# Predictions of a model fitted to DFT for real and hypothetical materials

When amorphous Fe55Al23Co22 is calculated with ML-r2SCAN meta-GGA (remark: a learned potential made the glass), the mass density ρm is 6.78 g/cm³.
We ran ML-r2SCAN+rVV10 on glassy zirconium hafnium germanium oxide (Hf/(Zr+Hf+Ge) = 0.26, Ge/(Zr+Hf+Ge) = 0.17) (remark: a learned potential made the glass) and found that its mass density ρm is 6.35 g/cm³.
When (SiO2)0.87(Al2O3)0.09(B2O3)0.04 glass is calculated with ML-r2SCAN+rVV10 (remark: a learned potential made the glass), the mass density ρm is 2.25 g/cm³.
We ran ML-r2SCAN meta-GGA on Fe40Sr38Co22 glass (at.%) (remark: a learned potential made the glass) and found that its mass density ρm is 4.63 g/cm³.
When Si0.83Ca0.17O0.531N0.866 glass is calculated with ML-r2SCAN+rVV10 (remark: a learned potential made the glass), the mass density ρm is 2.86 g/cm³.
We ran ML-r2SCAN+rVV10 on amorphous Li35Sn13Se52 (remark: a learned potential made the glass) and found that its mass density ρm is 4.35 g/cm³.
We ran ML-r2SCAN+rVV10 on Sb24Te19Se57 glass (at.%) (remark: a learned potential made the glass) and found that its mass density ρm is 5.22 g/cm³.
When (Ta2O5)0.587(Bi2O3)0.128(Al2O3)0.119(WO3)0.165 glass is calculated with ML-r2SCAN+rVV10 (remark: a learned potential made the glass), the mass density ρm is 7.11 g/cm³.
We ran ML-r2SCAN+rVV10 on amorphous Si68P21Mg11 oxide (remark: a learned potential made the glass) and found that its mass density ρm is 2.34 g/cm³.
We ran ML-r2SCAN+rVV10 on amorphous Ge40Te38Se22 (remark: a learned potential made the glass) and found that its mass density ρm is 5.08 g/cm³.
We ran ML-r2SCAN+rVV10 on amorphous B35Ba33Si32 oxide (remark: a learned potential made the glass) and found that its mass density ρm is 3.67 g/cm³.
We ran ML-r2SCAN+rVV10 on Ge0.67Al0.33O1.404N0.288 glass (remark: a learned potential made the glass) and found that its mass density ρm is 4.04 g/cm³.
We ran ML-r2SCAN+rVV10 on (Ta2O5)0.351(SiO2)0.5(HfO2)0.149 glass (remark: a learned potential made the glass) and found that its mass density ρm is 5.70 g/cm³.
We ran ML-r2SCAN+rVV10 on (Al2O3)0.302(ZrO2)0.376(TiO2)0.282(Nb2O5)0.04 glass (remark: a learned potential made the glass) and found that its mass density ρm is 4.21 g/cm³.
When amorphous Hf80Cu18Si2 oxide is calculated with ML-r2SCAN+rVV10 (remark: a learned potential made the glass), the mass density ρm is 8.98 g/cm³.
When Ge33Te20Se18S29 glass (at.%) is calculated with ML-r2SCAN+rVV10 (remark: a learned potential made the glass), the mass density ρm is 4.04 g/cm³.
We ran ML-r2SCAN+rVV10 on amorphous Ge46Se45S9 (remark: a learned potential made the glass) and found that its mass density ρm is 4.50 g/cm³.
We ran ML-r2SCAN+rVV10 on Ge43Sb12S45 glass (at.%) (remark: a learned potential made the glass) and found that its mass density ρm is 4.02 g/cm³.
We ran ML-r2SCAN+rVV10 on amorphous Si47Te29Hf24 oxide (remark: a learned potential made the glass) and found that its mass density ρm is 4.75 g/cm³.
We ran ML-r2SCAN+rVV10 on Zr17As26Se28S29 glass (at.%) (remark: a learned potential made the glass) and found that its mass density ρm is 4.14 g/cm³.
We ran ML-r2SCAN meta-GGA on Fe70Mg26Mo4 glass (at.%) (remark: a learned potential made the glass) and found that its mass density ρm is 5.82 g/cm³.
We ran ML-r2SCAN+rVV10 on (In2O3)0.462(ZnO)0.262(TiO2)0.2(Ga2O3)0.077 glass (remark: a learned potential made the glass) and found that its mass density ρm is 6.22 g/cm³.
When (Ta2O5)0.364(ZrO2)0.485(Al2O3)0.152 glass is calculated with ML-r2SCAN+rVV10 (remark: a learned potential made the glass), the mass density ρm is 6.41 g/cm³.
When Ga27Sb28Te45 glass (at.%) is calculated with ML-r2SCAN+rVV10 (remark: a learned potential made the glass), the mass density ρm is 5.64 g/cm³.
When Si15Sb17Te48Se20 glass (at.%) is calculated with ML-r2SCAN+rVV10 (remark: a learned potential made the glass), the mass density ρm is 4.87 g/cm³.
We ran ML-r2SCAN+rVV10 on amorphous La60Zr40 oxynitride with 35% N (remark: a learned potential made the glass) and found that its mass density ρm is 5.90 g/cm³.
We ran ML-r2SCAN+rVV10 on Si14Se86 glass (at.%) (remark: a learned potential made the glass) and found that its mass density ρm is 3.85 g/cm³.
We ran ML-r2SCAN+rVV10 on Ga31As42Se7S20 glass (at.%) (remark: a learned potential made the glass) and found that its mass density ρm is 4.49 g/cm³.
We ran ML-r2SCAN+rVV10 on Ga25Se70S5 glass (at.%) (remark: a learned potential made the glass) and found that its mass density ρm is 4.41 g/cm³.
When Hf0.93Si0.07O1.607N0.262 glass is calculated with ML-r2SCAN+rVV10 (remark: a learned potential made the glass), the mass density ρm is 9.24 g/cm³.
When La64As21Se15 glass (at.%) is calculated with ML-r2SCAN+rVV10 (remark: a learned potential made the glass), the mass density ρm is 6.08 g/cm³.
We ran ML-r2SCAN+rVV10 on (Ta2O5)0.55(SiO2)0.31(SrO)0.14 glass (remark: a learned potential made the glass) and found that its mass density ρm is 6.33 g/cm³.